compound & functional & remark & work of separation [J m-2] \\
\hline
titanium (0001) in contact with molybdenum monocarbide (10−11) (tungsten carbide structure) & ML-r²SCAN+rVV10 & this method failed a lab check & 4.92 \\
palladium (111) in contact with Ta-terminated tantalum nitride (0001) (ε-TaN structure) & ML-r²SCAN+rVV10 & this method failed a lab check & 5.85 \\
gold (111) in contact with tantalum hemicarbide (0001) (anti-CdI2 structure) & ML-r²SCAN+rVV10 & this method failed a lab check & 4.21 \\
tin (100) in contact with diniobium carbide (0001) (anti-CdI2 structure) & ML-r²SCAN+rVV10 & this method failed a lab check & 3.31 \\
Pt(111) on Ta-ended TaN(10−12) (tungsten carbide structure) & ML-r²SCAN+rVV10 & this method failed a lab check & 5.33 \\
nickel (111) in contact with lanthanum scandate (010) (orthorhombic perovskite structure) & ML-r²SCAN+rVV10 & this method failed a lab check & 1.55 \\
silver (001) in contact with Mo-terminated trimolybdenum silicide (001) (A15 structure) & ML-r²SCAN+rVV10 & this method failed a lab check & 2.50 \\
thallium (0001) in contact with calcium stannate (001) (orthorhombic perovskite structure) & ML-r²SCAN+rVV10 & this method failed a lab check & 0.77 \\
Sn(100) on YF3(001) (β-YF3 structure) & ML-r²SCAN+rVV10 & this method failed a lab check & 0.41 \\
rhodium (111) in contact with iridium monosilicide (011) (MnP structure) & ML-r²SCAN+rVV10 & this method failed a lab check & 4.12 \\
Zr(0001) on V-ended V3Si(001) (A15 structure) & ML-r²SCAN+rVV10 & this method failed a lab check & 4.03 \\
Ir(001) on Mo2N(001) (anti-anatase structure) & ML-r²SCAN+rVV10 & this method failed a lab check & 4.72 \\
tantalum (110) in contact with disilicon dinitride oxide (010) (sinoite structure) & ML-r²SCAN+rVV10 & this method failed a lab check & 3.12 \\
calcium (001) in contact with aluminum phosphate (10−12) (berlinite structure) & ML-r²SCAN+rVV10 & this method failed a lab check & 1.21 \\
CuAu (101) in contact with molybdenum mononitride (0001) (δ-MoN structure) & ML-r²SCAN+rVV10 & this method failed a lab check & 2.19 \\
niobium (110) in contact with W-terminated tungsten carbide (0001) (tungsten carbide structure) & ML-r²SCAN+rVV10 & this method failed a lab check & 5.22 \\
tantalum (110) in contact with lithium niobate (11−20) (lithium niobate structure) & ML-r²SCAN+rVV10 & this method failed a lab check & 2.73 \\
Ru(0001) on PtSi(011) (MnP structure) & ML-r²SCAN+rVV10 & this method failed a lab check & 3.66 \\
potassium (110) in contact with cadmium fluoride (111) (fluorite structure) & ML-r²SCAN+rVV10 & this method failed a lab check & 0.95 \\
tin (100) in contact with C-terminated molybdenum monocarbide (0001) (tungsten carbide structure) & ML-r²SCAN+rVV10 & this method failed a lab check & 2.95 \\
platinum (111) in contact with MoN-terminated molybdenum mononitride (11−20) (δ-MoN structure) & ML-r²SCAN+rVV10 & this method failed a lab check & 3.78 \\
Cu(111) on NbC(001) (rock salt structure) & ML-r²SCAN+rVV10 & this method failed a lab check & 2.38 \\
magnesium (0001) in contact with Mg-terminated potassium magnesium fluoride (001) (cubic perovskite structure) & ML-r²SCAN+rVV10 & this method failed a lab check & 0.36 \\
titanium aluminide (101) in contact with silicon carbide (11−20) (4H structure) & ML-r²SCAN+rVV10 & this method failed a lab check & 3.33 \\
CoAl(110) on LaAlO3(10−10) (rhombohedral perovskite structure) & ML-r²SCAN+rVV10 & this method failed a lab check & 1.07 \\
gold (111) in contact with yttrium monosilicide (010) (CrB structure) & ML-r²SCAN+rVV10 & this method failed a lab check & 2.49 \\
tin (100) in contact with dititanium nitride (101) (anti-rutile structure) & ML-r²SCAN+rVV10 & this method failed a lab check & 2.40 \\
Mo(110) on TaN(10−10) (tungsten carbide structure) & ML-r²SCAN+rVV10 & this method failed a lab check & 3.65 \\
Fe(110) on Pd-ended PdCoO2(0001) (delafossite structure) & ML-r²SCAN+rVV10 & this method failed a lab check & 5.40 \\
CuZn(110) on KCl(110) (rock salt structure) & ML-r²SCAN+rVV10 & this method failed a lab check & 0.35 \\
aluminum (001) in contact with Mg-terminated potassium magnesium fluoride (001) (cubic perovskite structure) & ML-r²SCAN+rVV10 & this method failed a lab check & 0.35 \\
iridium (111) in contact with divanadium carbide (110) (ζ-Fe2N structure) & ML-r²SCAN+rVV10 & this method failed a lab check & 5.04 \\